{"formula": "cubic Tc23C6", "sg": "Fm-3m", "xc": "ML-r2SCAN", "mean sound speed [km/s]": 4.10}
{"formula": "monoclinic Ru6AlZr3Th2C9", "sg": "P21/m", "xc": "ML-r2SCAN", "mean sound speed [km/s]": 3.82}
{"formula": "trigonal Cu2Zr4C", "sg": "P-31c", "xc": "ML-r2SCAN", "mean sound speed [km/s]": 2.99}
{"formula": "tetragonal Sc5PdTh10", "sg": "P4/mmm", "xc": "ML-r2SCAN", "mean sound speed [km/s]": 2.08}
{"formula": "cubic ZnCuPbTi", "sg": "F-43m", "xc": "ML-r2SCAN", "mean sound speed [km/s]": 2.01}
{"formula": "CsCr(HPO4)2", "sg": "P-1", "xc": "ML-r2SCAN", "mean sound speed [km/s]": 3.41}
{"formula": "tetragonal YIrAu", "sg": "P4/nmm", "xc": "ML-r2SCAN", "mean sound speed [km/s]": 2.09}
{"formula": "orthorhombic NbTi2SrO5", "sg": "Immm", "xc": "ML-r2SCAN", "mean sound speed [km/s]": 4.61}
{"formula": "NiAu4Al", "sg": "Cmcm", "xc": "ML-r2SCAN", "mean sound speed [km/s]": 1.59}
{"formula": "orthorhombic Al3Zn3Ta2", "sg": "Pmmm", "xc": "ML-r2SCAN", "mean sound speed [km/s]": 3.58}
{"formula": "tetragonal CuIr4Zr5", "sg": "P4/mmm", "xc": "ML-r2SCAN", "mean sound speed [km/s]": 2.12}
{"formula": "tetragonal AuRu10Sb5", "sg": "I422", "xc": "ML-r2SCAN", "mean sound speed [km/s]": 2.94}
{"formula": "tetragonal RhPd3Ir18Ni6Cd4", "sg": "P4mm", "xc": "ML-r2SCAN", "mean sound speed [km/s]": 2.87}
{"formula": "tetragonal Ga2Cu3Ca", "sg": "P4/mmm", "xc": "ML-r2SCAN", "mean sound speed [km/s]": 2.67}
{"formula": "tetragonal AgBGeTe4", "sg": "I-4", "xc": "ML-r2SCAN", "mean sound speed [km/s]": 2.07}
{"formula": "orthorhombic SnAlAu3", "sg": "Pmmn", "xc": "ML-r2SCAN", "mean sound speed [km/s]": 1.42}
{"formula": "tetragonal Sc2KP2", "sg": "I4/mmm", "xc": "ML-r2SCAN", "mean sound speed [km/s]": 3.23}
{"formula": "tetragonal AgPdCo2Ge2", "sg": "P4mm", "xc": "ML-r2SCAN", "mean sound speed [km/s]": 2.40}
{"formula": "hexagonal Al3MgY3GeSi", "sg": "P-6", "xc": "ML-r2SCAN", "mean sound speed [km/s]": 4.04}
{"formula": "rhombohedral Ir2ScO9", "sg": "R3m", "xc": "ML-r2SCAN", "mean sound speed [km/s]": 2.24}
{"formula": "monoclinic CaY6Sb2Te3", "sg": "C2/m", "xc": "ML-r²SCAN+rVV10", "mean sound speed [km/s]": 2.76}
{"formula": "hexagonal PuLiF4", "sg": "P6322", "xc": "ML-r²SCAN+U", "mean sound speed [km/s]": 2.51}
{"formula": "tetragonal Zn3RuLa2Si4", "sg": "P-4m2", "xc": "ML-r2SCAN", "mean sound speed [km/s]": 3.24}
{"formula": "monoclinic AlZnZr3", "sg": "P21/m", "xc": "ML-r2SCAN", "mean sound speed [km/s]": 2.85}
{"formula": "monoclinic Ni2Ba2Sb2N", "sg": "C2/m", "xc": "ML-r2SCAN", "mean sound speed [km/s]": 2.22}
{"formula": "hexagonal GdNi3", "sg": "P-6m2", "xc": "ML-r2SCAN", "mean sound speed [km/s]": 2.63}
{"formula": "BeH4TeO6", "sg": "Pna21", "xc": "ML-r²SCAN+rVV10", "mean sound speed [km/s]": 3.47}
{"formula": "monoclinic Y4Ge2C", "sg": "C2/m", "xc": "ML-r2SCAN", "mean sound speed [km/s]": 3.34}
{"formula": "monoclinic Sn2MnBa6B6S18", "sg": "C2/m", "xc": "ML-r²SCAN+U", "mean sound speed [km/s]": 2.45}
{"formula": "cubic Cr8Mn3Si5", "sg": "Pm-3m", "xc": "ML-r2SCAN", "mean sound speed [km/s]": 4.94}
{"formula": "hexagonal AlSnNb", "sg": "P63/mmc", "xc": "ML-r2SCAN", "mean sound speed [km/s]": 3.40}
{"formula": "Sc4SiGe2S12", "sg": "Cc", "xc": "ML-r2SCAN", "mean sound speed [km/s]": 3.01}